| Crystal | Theory | Remark | Result |
|---|---|---|---|
| a-Be2Al2O5 on 4H-SiC | ML-r2SCAN with hybrid band edges | a learned potential made the glass; this method failed a lab check | conduction band offset (Be2Al2O5 relative to 4H-SiC) 1.5 eV |
| a-Si0.9Nb0.1O2.05 on ML WS2 | ML-r2SCAN with hybrid band edges | a learned potential made the glass; this method failed a lab check | conduction band offset (Si0.9Nb0.1O2.05 relative to WS2) 1.9 eV |
| a-Ti3N4 on 4H-SiC | ML-r2SCAN with hybrid band edges | a learned potential made the glass; this method failed a lab check | conduction band offset (Ti3N4 relative to 4H-SiC) -0.8 eV |
| amorphous Ti0.9Dy0.1Se1.95 on GaN | ML-r2SCAN with hybrid band edges | a learned potential made the glass; this method failed a lab check; 4f levels left out | conduction band offset (Ti0.9Dy0.1Se1.95 relative to GaN) 0.6 eV |
| a-Nb2S5 on GaN | ML-r2SCAN with hybrid band edges | a learned potential made the glass; this method failed a lab check | conduction band offset (Nb2S5 relative to GaN) 0.8 eV |
| a-Y0.9Si0.1O1.55 on Si | ML-r2SCAN with hybrid band edges | a learned potential made the glass; this method failed a lab check | conduction band offset (Y0.9Si0.1O1.55 relative to Si) 1.8 eV |
| a-Si0.6Zn0.4O1.6 on SiGe | ML-r2SCAN with hybrid band edges | a learned potential made the glass; this method failed a lab check | conduction band offset (Si0.6Zn0.4O1.6 relative to SiGe) 1.8 eV |
| amorphous Hf0.9Ti0.1O2 on InP | ML-r2SCAN with hybrid band edges | a learned potential made the glass; this method failed a lab check | conduction band offset (Hf0.9Ti0.1O2 relative to InP) 2.3 eV |
| a-Ti0.9Hf0.1O2 on ML MoTe2 | ML-r2SCAN with hybrid band edges | a learned potential made the glass; this method failed a lab check | conduction band offset (Ti0.9Hf0.1O2 relative to MoTe2) -0.1 eV |
| a-Ga0.6Nb0.4O1.9 on GaSb | ML-r2SCAN with hybrid band edges | a learned potential made the glass; this method failed a lab check | conduction band offset (Ga0.6Nb0.4O1.9 relative to GaSb) 1.1 eV |
| amorphous Hf2Ta2O9 on InAlAs2 | ML-r2SCAN with hybrid band edges | a learned potential made the glass; this method failed a lab check | conduction band offset (Hf2Ta2O9 relative to InAlAs2) 1.3 eV |
| a-Nb0.9Ca0.1O2.35 on Si | ML-r2SCAN with hybrid band edges | a learned potential made the glass; this method failed a lab check | conduction band offset (Nb0.9Ca0.1O2.35 relative to Si) 0.3 eV |
| a-BiO1.09N0.27 on GaN | ML-r2SCAN with hybrid band edges | a learned potential made the glass; this method failed a lab check | conduction band offset (Bi1O1.09N0.27 relative to GaN) 0.0 eV |
| amorphous Sm2O3 on SiGe | ML-r2SCAN with hybrid band edges | a learned potential made the glass; this method failed a lab check; 4f levels left out | conduction band offset (Sm2O3 relative to SiGe) 1.8 eV |
| amorphous Ga2Ti2O7 on InGaSb2 | ML-r2SCAN with hybrid band edges | a learned potential made the glass; this method failed a lab check | conduction band offset (Ga2Ti2O7 relative to InGaSb2) 1.8 eV |
| a-Nb0.7Mg0.3O2.05 on SiGe | ML-r2SCAN with hybrid band edges | a learned potential made the glass; this method failed a lab check | conduction band offset (Nb0.7Mg0.3O2.05 relative to SiGe) 0.8 eV |
| a-Ba2La2O5 on ML MoS2 | ML-r2SCAN with hybrid band edges | a learned potential made the glass; this method failed a lab check | conduction band offset (Ba2La2O5 relative to MoS2) 3.2 eV |
| a-Zn0.9Ga0.1O1.05 on 4H-SiC | ML-r2SCAN with hybrid band edges | a learned potential made the glass; this method failed a lab check | conduction band offset (Zn0.9Ga0.1O1.05 relative to 4H-SiC) -1.8 eV |
| a-Al0.8Y0.2O1.5 on Si | ML-r2SCAN with hybrid band edges | a learned potential made the glass; this method failed a lab check | conduction band offset (Al0.8Y0.2O1.5 relative to Si) 1.6 eV |
| a-Er0.7Si0.3O1.65 on GaN | ML-r2SCAN with hybrid band edges | a learned potential made the glass; this method failed a lab check; 4f levels left out | conduction band offset (Er0.7Si0.3O1.65 relative to GaN) 2.3 eV |
| amorphous Ca0.6Si0.4O1.4 on monolayer MoS2 | ML-r2SCAN with hybrid band edges | a learned potential made the glass; this method failed a lab check | conduction band offset (Ca0.6Si0.4O1.4 relative to MoS2) 3.5 eV |
| a-Pr0.5Hf0.5O1.27N0.32 on InGaAs2 | ML-r2SCAN with hybrid band edges | a learned potential made the glass; this method failed a lab check; 4f levels left out | conduction band offset (Pr0.5Hf0.5O1.27N0.32 relative to InGaAs2) 2.4 eV |
| amorphous Ti0.6Si0.4O2 on monolayer MoSe2 | ML-r2SCAN with hybrid band edges | a learned potential made the glass; this method failed a lab check | conduction band offset (Ti0.6Si0.4O2 relative to MoSe2) 0.6 eV |
| a-GeO2 on GaAs | ML-r2SCAN with hybrid band edges | a learned potential made the glass; this method failed a lab check | conduction band offset (GeO2 relative to GaAs) 0.9 eV |
| a-Pr0.6Lu0.4O1.5 on 4H-SiC | ML-r2SCAN with hybrid band edges | a learned potential made the glass; this method failed a lab check; 4f levels left out | conduction band offset (Pr0.6Lu0.4O1.5 relative to 4H-SiC) -0.1 eV |
| a-Si0.7Ta0.3O2.15 on Ge | ML-r2SCAN with hybrid band edges | a learned potential made the glass; this method failed a lab check | conduction band offset (Si0.7Ta0.3O2.15 relative to Ge) 2.8 eV |
| a-Sc0.6Al0.4O1.5 on InAlAs2 | ML-r2SCAN with hybrid band edges | a learned potential made the glass; this method failed a lab check | conduction band offset (Sc0.6Al0.4O1.5 relative to InAlAs2) 2.0 eV |
| amorphous Lu2O3 on InAlAs2 | ML-r2SCAN with hybrid band edges | a learned potential made the glass; this method failed a lab check | conduction band offset (Lu2O3 relative to InAlAs2) 1.6 eV |
| a-Be0.5Lu0.5O0.76N0.33 on ML MoS2 | ML-r2SCAN with hybrid band edges | a learned potential made the glass; this method failed a lab check | conduction band offset (Be0.5Lu0.5O0.76N0.33 relative to MoS2) 2.9 eV |
| amorphous Al1O0.6N0.6 on Si | ML-r2SCAN with hybrid band edges | a learned potential made the glass; this method failed a lab check | conduction band offset (Al1O0.6N0.6 relative to Si) 1.1 eV |
| amorphous Y0.6Be0.4O1.3 on 4H-SiC | ML-r2SCAN with hybrid band edges | a learned potential made the glass; this method failed a lab check | conduction band offset (Y0.6Be0.4O1.3 relative to 4H-SiC) 0.6 eV |
| a-Er0.6Ta0.4O1.9 on 4H-SiC | ML-r2SCAN with hybrid band edges | a learned potential made the glass; this method failed a lab check; 4f levels left out | conduction band offset (Er0.6Ta0.4O1.9 relative to 4H-SiC) 0.3 eV |